Rough figures, taken from calculations and perturbed at random.

For a system consisting of a pair made of substitutional antimony and substitutional zinc in diamond cubic Si (Fd-3m, No. 227), the approximate r2SCAN lowest obtained energy ΔE_min at 4.52 Å defect spacing and charge -1, measured from the closest-pair configuration is about 0.60 eV.
According to approximate r2SCAN, the lowest obtained energy ΔE_min at 4.87 Å defect spacing and charge +2, measured from the closest-pair configuration for Ti on Hf's site next to a vacancy of O in monoclinic HfO2 (P21/c) equals 0.26 eV.
For the lowest obtained energy ΔE_min at 3.56 Å defect spacing and charge -1, measured from the closest-pair configuration for B on C's site next to Si on C's site in C (Fd-3m), the approximate r2SCAN value is -1.15 eV.
As for a pair made of substitutional germanium and substitutional tin in cubic diamond (C) (remark: Ge_C–Sn_C(0) may not be converged), the lowest obtained energy ΔE_min at 3.56 Å defect spacing and charge 0, measured from the closest-pair configuration with approximate r2SCAN comes out at about -3.47 eV.
With exchange and correlation described by approximate r2SCAN, the lowest obtained energy ΔE_min at 4.52 Å defect spacing and charge 0, measured from the closest-pair configuration for a pair made of substitutional tellurium and substitutional zinc in diamond cubic Si (Fd-3m, No. 227) is 1.05 eV.
For a pair made of a germanium dopant on a zirconium site and a scandium dopant on a zirconium site in monoclinic ZrO2 (P2_1/c, No. 14), the lowest obtained energy ΔE_min at 4.56 Å defect spacing and charge -1, measured from the closest-pair configuration at the approximate r2SCAN level of theory is -0.13 eV.
